# Estimates from a network trained on simulations (not first-principles results)

[ML-r2SCAN with HSE06 band edges] YCuS2 (space group Pnma), Cr on the Cu site, in the growth limit that most favours this defect (remark: further charges may be stable): formation energy with Fermi level at valence band top (charge 0) = 1.69 eV
[ML-r2SCAN with HSE06 band edges] NaVTcS3 (space group P-1), Ni on the Na site, in the growth limit that most favours this defect (remark: further charges may be stable): formation energy with Fermi level at valence band top (charge 0) = 0.95 eV
[ML-r2SCAN with HSE06 band edges] Ag2PSe3 (space group P212121), Br on the Se site, in the growth limit that most favours this defect (remark: further charges may be stable): formation energy with Fermi level at valence band top (charge 0) = 1.37 eV
[ML-r2SCAN with HSE06 band edges] Fe2TeS4 (space group C2/c), S vacancy, in the growth limit that most favours this defect (remark: further charges may be stable): formation energy with Fermi level at valence band top (charge 0) = 1.50 eV
[ML-r2SCAN+rVV10 with HSE06 band edges] Ca3ZnTe4 (space group P-43m), vanadium on the Ca site, in the growth limit that most favours this defect (remark: further charges may be stable): formation energy with Fermi level at valence band top (charge 0) = 0.83 eV
[ML-r2SCAN with HSE06 band edges] CuMgCdInSe4 (space group I-4), F on the Se site, in the growth limit that most favours this defect (remark: further charges may be stable): formation energy with Fermi level at valence band top (charge 0) = 2.16 eV
[ML-r2SCAN+rVV10 with HSE06 band edges] Ga7AlAs8 (space group F-43m), Ga antisite on the Al site, in the growth limit that most favours this defect (remark: further charges may be stable): formation energy with Fermi level at valence band top (charge 0) = -0.03 eV
[ML-r2SCAN+rVV10 with HSE06 band edges] GaCrSe3 (space group P-1), Cr vacancy, in the growth that favours it most (remark: further charges may be stable): formation energy with Fermi level at valence band top (charge 0) = 1.83 eV
[ML-r2SCAN with HSE06 band edges] Lu2MoO6 (space group P212121), Mg on the Lu site, in the growth limit that most favours this defect (remark: further charges may be stable): formation energy with Fermi level at valence band top (charge 0) = 1.98 eV
[ML-r2SCAN with HSE06 band edges] PdSe (space group P42/m), interstitial H, in the growth limit that most favours this defect (remark: further charges may be stable): formation energy with Fermi level at valence band top (charge 0) = 0.81 eV
[ML-r2SCAN with HSE06 band edges] Al3GaFe2O9 (space group P63/mmc), Mn on Ga's site, in the growth that favours it most (remark: further charges may be stable): formation energy with Fermi level at valence band top (charge 0) = 0.30 eV
[ML-r2SCAN+rVV10 with HSE06 band edges] Mg3BeSe4 (space group P-43m), Se vacancy, in the growth that favours it most (remark: further charges may be stable): formation energy with Fermi level at valence band top (charge 0) = 2.29 eV
[ML-r2SCAN+rVV10 with HSE06 band edges] Zn2Ag3SbPbSe3 (space group C2), N on Zn's site, in the growth that favours it most (remark: further charges may be stable): formation energy with Fermi level at valence band top (charge 0) = 3.36 eV
[ML-r2SCAN with HSE06 band edges] Be2Ge2As3P (space group C2), In on the Ge site, in the growth limit that most favours this defect (remark: further charges may be stable): formation energy with Fermi level at valence band top (charge 0) = 1.00 eV
[ML-r2SCAN with HSE06 band edges] AlF3 (space group R-3c), interstitial Li, in the growth limit that most favours this defect (remark: further charges may be stable): formation energy with Fermi level at valence band top (charge 0) = 2.96 eV
[ML-r2SCAN+rVV10 with HSE06 band edges] Ba2ZnSb2 (space group Ibam), La on the Zn site, in the growth limit that most favours this defect (remark: further charges may be stable): formation energy with Fermi level at valence band top (charge 0) = 1.81 eV
[ML-r2SCAN with HSE06 band edges] Al4SiO8 (space group C2/m), Cl on the O site, in the growth limit that most favours this defect (remark: further charges may be stable): formation energy with Fermi level at valence band top (charge 0) = 4.22 eV
[ML-r2SCAN with HSE06 band edges] ZrCuGeSe3 (space group Cc), Zr antisite on the Cu site, in the growth limit that most favours this defect (remark: further charges may be stable): formation energy with Fermi level at valence band top (charge 0) = 2.84 eV
[ML-r2SCAN with HSE06 band edges] Ba3Ac2O6 (space group I4/mmm), N on the O site, in the growth limit that most favours this defect (remark: further charges may be stable): formation energy with Fermi level at valence band top (charge 0) = 1.68 eV
[ML-r2SCAN with HSE06 band edges] KSb3S6 (space group C2/c), N on the S site, in the growth limit that most favours this defect (remark: further charges may be stable): formation energy with Fermi level at valence band top (charge 0) = 3.09 eV
[ML-r2SCAN+rVV10 with HSE06 band edges] Ge3As3P4O15 (space group P21), C on the O site, in the growth limit that most favours this defect (remark: further charges may be stable): formation energy with Fermi level at valence band top (charge 0) = 3.95 eV
[ML-r2SCAN with HSE06 band edges] Mg6SeS5 (space group C2/m), Yb on Mg's site, in the growth that favours it most (remark: further charges may be stable): formation energy with Fermi level at valence band top (charge 0) = 0.85 eV
[ML-r2SCAN with HSE06 band edges] LiZnSb (space group P63mc), Sb self-interstitial, in the growth limit that most favours this defect (remark: further charges may be stable): formation energy with Fermi level at valence band top (charge 0) = 3.24 eV
[ML-r2SCAN with HSE06 band edges] SrMgGe2O6 (space group C2/c), Cl on the O site, in the growth limit that most favours this defect (remark: further charges may be stable): formation energy with Fermi level at valence band top (charge 0) = 2.93 eV
[ML-r2SCAN with HSE06 band edges] CuSiSeTe (space group Cc), Se antisite on the Te site, in the growth limit that most favours this defect (remark: further charges may be stable): formation energy with Fermi level at valence band top (charge 0) = 0.03 eV
[ML-r2SCAN with HSE06 band edges] Ba6TiO8 (space group Fm-3m), K on the Ba site, in the growth limit that most favours this defect (remark: further charges may be stable): formation energy with Fermi level at valence band top (charge 0) = 0.63 eV
[ML-r2SCAN with HSE06 band edges] Al8SbP7 (space group F-43m), P self-interstitial, in the growth limit that most favours this defect (remark: further charges may be stable): formation energy with Fermi level at valence band top (charge 0) = 3.64 eV
[ML-r2SCAN with HSE06 band edges] Sr2P2(B2O5)(BO3)2 (space group C2/c), C on the O site, in the growth limit that most favours this defect (remark: further charges may be stable): formation energy with Fermi level at valence band top (charge 0) = 4.59 eV
[ML-r2SCAN with HSE06 band edges] Zn2SeS (space group Cm), Mn on Zn's site, in the growth that favours it most (remark: further charges may be stable): formation energy with Fermi level at valence band top (charge 0) = 0.03 eV
[ML-r2SCAN with HSE06 band edges] Y3GaSb4 (space group P-43m), Y vacancy, in the growth limit that most favours this defect (remark: further charges may be stable): formation energy with Fermi level at valence band top (charge 0) = 2.44 eV
[ML-r2SCAN+rVV10 with HSE06 band edges] Tl2S3 (space group P61), F on the S site, in the growth limit that most favours this defect (remark: further charges may be stable): formation energy with Fermi level at valence band top (charge 0) = 0.92 eV
[ML-r2SCAN+rVV10 with HSE06 band edges] Y3Au3Bi4 (space group I-43d), Mg on the Y site, in the growth limit that most favours this defect (remark: further charges may be stable): formation energy with Fermi level at valence band top (charge 0) = 1.26 eV